compound, method, remark, result
"Cmce P(010) on P42/nmc HfO2(001), fit 2", ML-r²SCAN+rVV10 with HSE06 band edges, -, conduction band discontinuity ΔEc (positive if higher in P) -1.77 eV
samarium oxysulfide (0001) on 4H silicon carbide (11-20), ML-r²SCAN+rVV10 with HSE06 band edges, 4f levels left out, conduction band discontinuity ΔEc (positive if higher in Sm2O2S) -0.68 eV
Pbca PdSe2(001) on P42/mnm SnO2(100), ML-r²SCAN+rVV10 with HSE06 band edges, -, conduction band discontinuity ΔEc (positive if higher in PdSe2) 0.92 eV
"I41/amd ScVO4(101) on Fm-3m GeTe(110), fit 2", ML-r²SCAN+rVV10 with HSE06 band edges, -, conduction band discontinuity ΔEc (positive if higher in ScVO4) 0.05 eV
R-3m CdCN2(01-12) on P31c Ge3N4(10-10), ML-r²SCAN+rVV10 with HSE06 band edges, -, conduction band discontinuity ΔEc (positive if higher in CdCN2) -0.06 eV
"scandium vanadate (100) on calcium fluoride (110), coincidence cell 4", ML-r²SCAN+rVV10 with HSE06 band edges, -, conduction band discontinuity ΔEc (positive if higher in ScVO4) -3.66 eV
hexagonal gallium nitride (11-20) on cesium tellurium chloride (111), ML-r²SCAN+rVV10 with HSE06 band edges, -, conduction band discontinuity ΔEc (positive if higher in GaN) 1.20 eV
Bi2Se3O10(100) on gallium germanium telluride (0001), ML-r²SCAN+rVV10 with HSE06 band edges, -, conduction band discontinuity ΔEc (positive if higher in Bi2Se3O10) -0.13 eV
"Pnma SrHfO3(001) on P42/mnm SnO2(100), fit 2", ML-r²SCAN+rVV10 with HSE06 band edges, -, conduction band discontinuity ΔEc (positive if higher in SrHfO3) 3.00 eV
Fm-3m SrS(100) on Fm-3m KBr(100), ML-r²SCAN+rVV10 with HSE06 band edges, -, conduction band discontinuity ΔEc (positive if higher in SrS) -0.44 eV
tin dioxide (110) on Hf2N2S(0001), ML-r²SCAN+rVV10 with HSE06 band edges, -, conduction band discontinuity ΔEc (positive if higher in SnO2) -1.48 eV
lead fluoride (110) on magnesium selenide (100), ML-r²SCAN+rVV10 with HSE06 band edges, -, conduction band discontinuity ΔEc (positive if higher in PbF2) -0.04 eV
osmium diantimonide (010) on strontium orthovanadate (01-12), ML-r²SCAN+rVV10 with HSE06 band edges, -, conduction band discontinuity ΔEc (positive if higher in OsSb2) -1.38 eV
cadmium silicon arsenide (101) on ruthenium diphosphide (101), ML-r²SCAN+rVV10 with HSE06 band edges, -, conduction band discontinuity ΔEc (positive if higher in CdSiAs2) 0.24 eV
cuprous chromite (11-20) on trigonal silica(10-10), ML-r²SCAN+rVV10 with HSE06 band edges, -, conduction band discontinuity ΔEc (positive if higher in CuCrO2) -1.75 eV
Fm-3m NaCl(110) on Ia-3 Y2O3(110), ML-r²SCAN+rVV10 with HSE06 band edges, -, conduction band discontinuity ΔEc (positive if higher in NaCl) 0.05 eV
P-4m2 AlGaAs2(001) [zincblende (100)] on Cm ScAl3N4(010) [wurtzite (11-20)], ML-r²SCAN+rVV10 with HSE06 band edges, -, conduction band discontinuity ΔEc (positive if higher in AlGaAs2) -1.55 eV
aluminum tetraoxycarbide (110) on BaMg2Bi2(10-11), ML-r²SCAN+rVV10 with HSE06 band edges, -, conduction band discontinuity ΔEc (positive if higher in Al4CO4) 1.23 eV
lanthanum borate (101) on rubidium fluoride (100), ML-r²SCAN+rVV10 with HSE06 band edges, -, conduction band discontinuity ΔEc (positive if higher in LaBO3) 0.90 eV
MgAs4(101) on strontium yttrium oxide (001), ML-r²SCAN+rVV10 with HSE06 band edges, -, conduction band discontinuity ΔEc (positive if higher in MgAs4) -1.32 eV
silver gallium sulfide (101) on copper indium telluride (001), ML-r²SCAN+rVV10 with HSE06 band edges, -, conduction band discontinuity ΔEc (positive if higher in AgGaS2) 0.43 eV
tetragonal barium titanate (100) on copper indium oxide (01-12), ML-r²SCAN+rVV10 with HSE06 band edges, -, conduction band discontinuity ΔEc (positive if higher in BaTiO3) -0.01 eV
cesium zirconium chloride (110) on silicon carbide (110) (F-43m), ML-r²SCAN+rVV10 with HSE06 band edges, -, conduction band discontinuity ΔEc (positive if higher in Cs2ZrCl6) 0.19 eV
K2HgO2(001) on CaSnF6(11-20), ML-r²SCAN+rVV10 with HSE06 band edges, -, conduction band discontinuity ΔEc (positive if higher in K2HgO2) 2.03 eV
strontium pyroniobate (010) on Ba3P4(010), ML-r²SCAN+rVV10 with HSE06 band edges, -, conduction band discontinuity ΔEc (positive if higher in Sr2Nb2O7) -0.71 eV
P4/mbm RbAlF4(100) on P3121 Te(10-10), ML-r²SCAN+rVV10 with HSE06 band edges, -, conduction band discontinuity ΔEc (positive if higher in RbAlF4) 4.30 eV
"Ag5SbS4(010) on tantalum oxynitride (100), coincidence cell 2", ML-r²SCAN+rVV10 with HSE06 band edges, -, conduction band discontinuity ΔEc (positive if higher in Ag5SbS4) -0.11 eV
BaAu2P4(001) on titanium dioxide (100) (P42/mnm), ML-r²SCAN+rVV10 with HSE06 band edges, -, conduction band discontinuity ΔEc (positive if higher in BaAu2P4) 0.13 eV
magnesium phosphide (100) on copper indium diselenide (110), ML-r²SCAN+rVV10 with HSE06 band edges, -, conduction band discontinuity ΔEc (positive if higher in Mg3P2) 0.98 eV
Pm-3m CsAu(110) on C2/m Ga2O3(100), ML-r²SCAN+rVV10 with HSE06 band edges, -, conduction band discontinuity ΔEc (positive if higher in CsAu) 0.01 eV
P-4m2 Si3Ge(112) [diamond structure (110)] on Immm Sr2PdO3(101), ML-r²SCAN+rVV10 with HSE06 band edges, -, conduction band discontinuity ΔEc (positive if higher in Si3Ge) -0.07 eV
Ia-3 Mg3P2(110) on Pm-3m LaAlO3(110), ML-r²SCAN+rVV10 with HSE06 band edges, -, conduction band discontinuity ΔEc (positive if higher in Mg3P2) 0.00 eV